Machine-learning estimates for materials that may not exist (not calculations).

ML-DFT-r2SCAN gives amorphous Sr-Ca alloy (44 at.% Ca, balance Sr) (remark: a learned potential made the glass) a formation energy of 0.03 eV atom⁻¹.

ML-DFT-r2SCAN gives a neutral Ag-site vacancy in wurtzite-kesterite Ag2ZnSiS4 (Ag-rich) a defect formation energy of 1.13 eV.

ML-HSE06 with spin–orbit coupling gives the In0.3125Al0.5Ga0.1875As–InP heterointerface grown on InP(001) (remark: this method failed a lab check) a conduction band offset ΔE_c (positive if lower in In0.3125Al0.5Ga0.1875As) of -0.25 eV.

ML-r²SCAN with HSE06 band edges gives Ga vacancy in Li6Ga2MoP5 (space group Cm) (remark: further charges may be stable) a charge-state transition level (0/1-) referenced to the VBM of 0.40 eV.

ML-DFT-r2SCAN gives the (100) face of CaIr2CrSi (space group #129) an E_vac − E_F of 3.93 eV.

ML-HSE06 with spin–orbit coupling gives the GaSb0.375As0.625–Ga0.625In0.375As heterointerface grown on GaAs(001) (remark: this method failed a lab check) a valence band offset ΔE_v (positive if lower in In0.375Ga0.625As) of 0.39 eV.

ML-DFT-HSE06 predicts that the (001) surface of BaVO2(TaO4) (space group P21/c) (from the bulk band edges) has an ionization potential of 7.95 eV.

ML-DFT-r2SCAN gives a neutral Pd-site vacancy in Mn3PdP (space group #221) (Pd-rich) a defect formation energy of 1.54 eV.